Surrogate-model predictions for real and hypothetical materials (not simulated directly).

ML-DFT-r2SCAN run on CdIrZn (P-62m) finished: density of electronic states at εF = 0.36 per eV per atom
ML-r2SCAN+rVV10 run on Bi6Au2Pt (P-31m) finished: density of electronic states at εF = 0.45 per eV per atom
ML-DFT-r2SCAN run on Ni3Mn2Ta4 (P-3m1) finished: density of electronic states at εF = 0.68 per eV per atom
ML-DFT-r2SCAN run on GaRuV2 (I4/mmm) finished: density of electronic states at εF = 0.60 per eV per atom
ML-DFT-r2SCAN run on NbNi4B2 (Cmmm) finished: density of electronic states at εF = 0.7 per eV per atom
ML-DFT-r2SCAN run on Ru5Zr2AlSi2 (P4/mbm) finished: density of electronic states at εF = 0.33 per eV per atom
ML-DFT-r2SCAN run on Rh8Zn8MnHf3La4 (P-6) finished: density of electronic states at εF = 0.50 per eV per atom
ML-DFT-r2SCAN run on Pt7Pd (Fm-3m) finished: density of electronic states at εF = 1.5 per eV per atom
ML-DFT-r2SCAN run on AuSn2Ca8 (Cm) finished: density of electronic states at εF = 0.40 per eV per atom
ML-DFT-r2SCAN run on PtPd3Co3 (R-3) finished: density of electronic states at εF = 0.8 per eV per atom
ML-DFT-r2SCAN run on RuNb2Te4 (C2/m) finished: density of electronic states at εF = 0.44 per eV per atom
ML-DFT-r2SCAN run on Y3Co3Mn2Si (P-62m) finished: density of electronic states at εF = 0.53 per eV per atom
ML-DFT-r2SCAN run on Ga2Sc8Si (C2/m) finished: density of electronic states at εF = 0.7 per eV per atom
ML-DFT-r2SCAN run on Sr4Ba3In (P4/mmm) finished: density of electronic states at εF = 0.68 per eV per atom
ML-DFT-r2SCAN run on TiGeIr2Pd5 (Immm) finished: density of electronic states at εF = 0.58 per eV per atom
ML-DFT-r2SCAN run on Ga8Ir3Ba3 (C2/m) finished: density of electronic states at εF = 0.39 per eV per atom